amorphous Ta16.4Hf6.3Zr4.8W2.4O70.2
functional: ML-r2SCAN+rVV10
remark: a learned potential made the glass
formation energy: -3.17 eV/atom

amorphous Si21.2Al14.6Ba4.4Sr4O22.3N33.5
functional: ML-r2SCAN+rVV10
remark: a learned potential made the glass
formation energy: -1.97 eV/atom

amorphous Lu67Co33 oxynitride with 30% N
functional: ML-r2SCAN+rVV10
remark: a learned potential made the glass
formation energy: -2.57 eV/atom

amorphous aluminum-selenium (56 at.% Al and 44 at.% Se)
functional: ML-r2SCAN+rVV10
remark: a learned potential made the glass
formation energy: -0.68 eV/atom

amorphous silver-tellurium-selenium-sulfur (21 at.% Ag, 13 at.% Te, 49 at.% Se and 17 at.% S)
functional: ML-r2SCAN+rVV10
remark: a learned potential made the glass
formation energy: 0.06 eV/atom

amorphous Ga41Hf34Zn20Sn5 oxide
functional: ML-r2SCAN+rVV10
remark: a learned potential made the glass
formation energy: -2.57 eV/atom

amorphous W14.8Ti13.6O71.6
functional: ML-r2SCAN+rVV10
remark: a learned potential made the glass
formation energy: -2.66 eV/atom

amorphous Ge28As42Te30
functional: ML-r2SCAN+rVV10
remark: a learned potential made the glass
formation energy: 0.09 eV/atom

amorphous gallium-silicon-tellurium (12 at.% Ga, 60 at.% Si and 28 at.% Te)
functional: ML-r2SCAN+rVV10
remark: a learned potential made the glass
formation energy: 0.09 eV/atom

amorphous B27.2Al12.8O60
functional: ML-r2SCAN+rVV10
remark: a learned potential made the glass
formation energy: -2.72 eV/atom

amorphous Sn25.5Zr4.4In4.1O66
functional: ML-r2SCAN+rVV10
remark: a learned potential made the glass
formation energy: -1.99 eV/atom

amorphous Al71La24Hf5 oxide
functional: ML-r2SCAN+rVV10
remark: a learned potential made the glass
formation energy: -3.41 eV/atom

amorphous Sr26.9Pb12.9La8.2O52
functional: ML-r2SCAN+rVV10
remark: a learned potential made the glass
formation energy: -2.59 eV/atom

amorphous Al16.2Si10.8Zr9O64
functional: ML-r2SCAN+rVV10
remark: a learned potential made the glass
formation energy: -3.23 eV/atom

amorphous (Te0.84Ge0.16)O2
functional: ML-r2SCAN+rVV10
remark: a learned potential made the glass
formation energy: -1.19 eV/atom

amorphous In13.4Zn12.9Ga11.3Sn4.2O58.2
functional: ML-r2SCAN+rVV10
remark: a learned potential made the glass
formation energy: -1.78 eV/atom